Estimated by a model fitted to DFT

At the estimated r²SCAN+rVV10 level, P63/mcm Y5Ge3(10-10) on Fd-3m ZrW2(110) shows an ideal work of separation (W_sep) of 3.58 J m⁻².
At the estimated r²SCAN+rVV10 level, Pd4Se(100) [P-42_1c] on top of AlGaAs2(112) [P-4m2] [zincblende (110)] (remark: this method failed a lab check: work of separation) shows an ideal work of separation (W_sep) of 2.35 J m⁻².
According to estimated r²SCAN+rVV10, Cr(110)/B-ended aluminium diboride-type MgB2(10−14) (remark: this method has passed no lab check, and failed one on pairs that react) has a separation work of 3.03 J m⁻².
According to estimated r²SCAN+rVV10, Ga(010) on V-ended V3Si(001) (A15 structure) (remark: this method has passed no lab check, and failed one on pairs that react) has a separation work of 3.54 J m⁻².
According to estimated r²SCAN+rVV10, Fm-3m Rh2P(110) on Cmcm Pd3Te2(010) has an ideal work of separation (W_sep) of 2.34 J m⁻².
At the estimated r²SCAN+rVV10 level, CoAl(110)/N-ended TaN(10−12) (tungsten carbide type) (remark: this method has passed no lab check, and failed one on pairs that react) shows a separation work of 2.43 J m⁻².
At the estimated r²SCAN+rVV10 level, I-43d Y2C3(100) on Pm-3m Mg3NF3(100) (remark: this method failed a lab check: work of separation) shows an ideal work of separation (W_sep) of 1.03 J m⁻².
According to estimated r²SCAN+rVV10, Fm-3m Ag(111) on Pbam Y4C5(110) has an ideal work of separation (W_sep) of 1.71 J m⁻².
According to estimated r²SCAN+rVV10, Ni2Si(001) [Pnma] on top of Ru7B3(10-10) [P6_3mc] has an ideal work of separation (W_sep) of 4.94 J m⁻².
According to estimated r²SCAN+rVV10, K3As(0001) [P6_3/mmc] on top of MgCl2(0001) [P-3m1] has an ideal work of separation (W_sep) of 0.2 J m⁻².
According to estimated r²SCAN+rVV10, BaNbO3(110) [Pm-3m] on top of AuSn4(110) [Ccce] has an ideal work of separation (W_sep) of 0.8 J m⁻².
According to estimated r²SCAN+rVV10, LiTa3O8(110) [C2/c] on top of Al2O3(01-12) [R-3c] has an ideal work of separation (W_sep) of 1.13 J m⁻².